Q: What does ML-DFT-r2SCAN give for SnAlCuS$_4$ (Imma)?
A: The valence-band hole effective mass is 0.94 m0.

Q: What does ML-DFT-r2SCAN give for ZnFe3Bi12Sb4Te28 (P-1)?
A: The valence-band hole effective mass is 3.2 m0.

Task: estimate the ML-DFT-r2SCAN result for Sr$_6$HoScB$_6$O$_{18}$ (R$\bar{3}$).
Answer: valence-band hole effective mass 12.4 m0

Q: What does ML-r2SCAN+U give for CuP$_4$O$_{12}$ (P2$_1$)?
A: The valence-band hole effective mass is 11.1 m0.

Task: estimate the ML-DFT-r2SCAN result for BeHgS$_2$ (P$\bar{4}$m2).
Answer: valence-band hole effective mass 0.68 m0

Task: estimate the ML-r2SCAN+rVV10 result for TlHTeS$_2$ (Immm).
Answer: valence-band hole effective mass 0.50 m0

Q: What does ML-r2SCAN+rVV10 give for AlCaSb$_2$ (C2/c)?
A: The valence-band hole effective mass is 0.56 m0.

Q: What does ML-r2SCAN+rVV10 give for Sc$_3$CsS$_5$ (C2/m)?
A: The valence-band hole effective mass is 0.92 m0.

Q: What does ML-r2SCAN+rVV10 give for Ti$_2$In$_3$ScSe$_{10}$ (C2/m)?
A: The valence-band hole effective mass is 0.59 m0.

Q: What does ML-r2SCAN+U give for Rb3TlCo2F12 (P-1)?
A: The valence-band hole effective mass is 19.6 m0.

Task: estimate the ML-DFT-r2SCAN result for NbZrN$_3$ (P2$_1$/m).
Answer: valence-band hole effective mass 0.88 m0

Task: estimate the ML-r2SCAN+U result for Ba$_4$Ge$_3$O$_9$ (P1).
Answer: valence-band hole effective mass 5.5 m0

Task: estimate the ML-r2SCAN+U result for Fe$_2$Ba$_3$TeO$_9$ (P6$_3$mc).
Answer: valence-band hole effective mass 4.3 m0

Q: What does ML-DFT-r2SCAN give for CaYbSn4N7 (P63mc)?
A: The valence-band hole effective mass is 2.70 m0.

Q: What does ML-HSE06 with spin–orbit coupling give for LiGeSbTe3 (Imm2)?
A: The valence-band hole effective mass is 0.135 m0.

Task: estimate the ML-r2SCAN+rVV10 result for C$_2$H$_9$ClFeN$_3$O$_3$S (P$\bar{1}$).
Answer: valence-band hole effective mass 9.4 m0